Estimated by a model fitted to DFT

At the estimated r2SCAN+rVV10 level, a Pt₆Si₅(001)/AlSb(110) junction (remark: this method failed a lab check: work of separation) shows an interfacial work of separation of 1.87 J/m².
At the estimated r2SCAN+rVV10 level, a film of Ta(110) on fluorite-type CoSi₂(110) (remark: this method has passed no lab check, and failed one on pairs that react) shows an interfacial work of separation of 4.44 J/m².
At the estimated r2SCAN+rVV10 level, Pnnm CaCl2(110) on P63mc BeO(10-10) shows an interfacial work of separation of 0.62 J/m².
At the estimated r2SCAN+rVV10 level, a K₂SnCl₆(110)/Ge(110) junction shows an interfacial work of separation of 0.67 J/m².